These calculated values have been blurred a little, so none is exact

We ran approximate HSE06 on N on O's site next to N on O's site in monoclinic HfO2 [P21/c] and found that its +1/-2 thermodynamic level (from VBM) is 2.82 eV.
We ran approximate HSE06 on a complex of lithium substituting for gallium and zinc at a gallium site in wurtzite GaN (remark: the host may rearrange around Li_Ga–Zn_Ga(+1); a lower state of Li_Ga–Zn_Ga(+1) may be missing; the host may rearrange around Li_Ga–Zn_Ga(0)) and found that its +1/0 ionization level above the VBM is 0.1 eV.
We ran approximate HSE06 on Ag replacing a Zn atom in wurtzite ZnO and found that its transition level above valence band (+1/0) is 0.45 eV.
When C in place of one O atom paired with Cl in place of one O atom in monoclinic ZrO2 is calculated with approximate HSE06 (remark: the host may rearrange around C_O–Cl_O(+7); C_O–Cl_O(+7) may not be converged; a level of C_O–Cl_O may be missing), the transition level above valence band (+7/+4) is 1.89 eV.
When C on Si's site next to P on Si's site in beta-Si3N4 is calculated with approximate HSE06, the (0/-1) level measured from the valence band maximum is 4.14 eV.
We ran approximate HSE06 on Zr at a site normally held by Al next to the O-on-N substitution in wurtzite AlN [P63mc] and found that its ε(+1/0) − E_V is 4.43 eV.
We ran approximate HSE06 on a complex of the F_i defect and the C-on-O substitution at nearest-neighbour separation in alpha-quartz SiO2 [P3221] (remark: C_O–F_i(+3) can rearrange into a lower defect; C_O–F_i(+3) may not be converged; C_O–F_i can rearrange into a lower defect; the host may rearrange around C_O–F_i(+3)) and found that its ε(+3/+1) above the valence band maximum is 0.89 eV.
We ran approximate HSE06 on the Fe_Ga-In_Ga complex in β-Ga2O3 and found that its E(+1/0) − E_VBM is 0.9 eV.
We ran approximate HSE06 on Y at a site normally held by Al in the first coordination shell of the O vacancy in alpha-Al2O3 [R-3c] and found that its energy of the +1/0 transition above the valence band top is 4.29 eV.
When C on Ge's site next to interstitial H in α-Ge is calculated with approximate HSE06 (remark: at or just beyond a band edge in HSE06), the thermodynamic charge transition level (+1/0) from the valence band is 0.1 eV.
When an O atom at an interstitial site in bixbyite In2O3 is calculated with approximate HSE06, the +1/0 level relative to the VBM is 0.94 eV.
When the F_S-Se_S pair in 2H-MoS2 [P63/mmc] is calculated with approximate HSE06 (remark: F_S–Se_S(0) has its parts in two layers), the position of the +1/0 level above the VBM is 0.64 eV.
When the Be_Ga-Si_As complex in zinc-blende GaAs is calculated with approximate HSE06, the 0/-1 level, VBM-referenced is 0.48 eV.